We used a machine-learned model to estimate what the named method would give for every value below; these are not calculations or measurements. Some random noise has been added.

Method: estimated HSE06; property: pair binding energy (neutral charge states, negative if unbound); structure: a pair of adjacent defects in AlAs comprising Mo on the Al sublattice and Cu at an interstitial site; value: 0.75 eV.
We report the estimated HSE06 pair binding energy (neutral charge states, negative if unbound) for the nearest-neighbour pair of Sb substituting for As and the Bi-on-As substitution in zinc-blende BAs as 0.6 eV.
System: the nearest-neighbour pair of one Sc atom in an interstitial position and Mo on the B sublattice in cubic BN; functional: estimated HSE06; binding energy (energy released when two neutral defects form a neutral pair): 1.6 eV.
[estimated HSE06] The defect binding energy (pair and separate parts all uncharged, positive means bound) for the nearest-neighbour configuration of substitutional H on the S site and one Nb atom in an interstitial position in zinc-blende ZnS is 2.87 eV.
In the estimated HSE06 description of a single Li atom replacing Si in the first coordination shell of substitutional Sr on the Si site in SiO2 (remark: all defects neutral), the defect-defect binding energy is about 4.6 eV.
For F at a site normally held by Sb adjacent to the W_i defect in zinc-blende GaSb, the binding energy (separated minus paired, all defects neutral) expected from estimated HSE06 is about 2.2 eV.
The estimated HSE06 result for the binding energy (energy released when two neutral defects form a neutral pair) of one Co atom in place of a host Ga atom immediately neighbouring a single N interstitial in β-Ga2O3 is 1.8 eV.
Our estimated HSE06 estimate of the binding energy (drop in energy from two distant neutral defects to one neutral pair) for a single Mn interstitial directly beside the As_Hf substitutional defect in HfO2 (P21/c) is 1.74 eV.
Result for vanadium on the Ti sublattice next to Sn at a site normally held by Sr in SrTiO3, estimated HSE06 level, binding energy (separated minus paired, all defects neutral): 0.5 eV.
We consider a single Hf atom replacing Al immediately neighbouring Y on the Al sublattice in Al2O3 (R-3c), for which the estimated HSE06 pair binding energy (energy of the isolated neutral defects minus that of the neutral pair) is 0.97 eV.
